CuYPbS3 (Pnma) (temp. 300 K) was studied in ML-r²SCAN, where its lattice thermal conductivity κ_l in the absence of isotopic disorder equals 0.83 W m-1 K-1.

Within ML-r²SCAN, ScTlP2S6 (Fdd2) (temp. 300 K) is found to have a lattice thermal conductivity κ_l in the absence of isotopic disorder of 0.57 W m-1 K-1.

PbSrTeO6 (P312) (temp. 300 K) was studied in ML-r²SCAN, where its lattice thermal conductivity κ_l in the absence of isotopic disorder equals 5.4 W m-1 K-1.

AlRbF4 (C2/c) was studied in ML-r²SCAN, where its lattice contribution to the thermal conductivity at 300 K (directional average, single isotope per element, r2SCAN + BTE) equals 2.31 W m-1 K-1.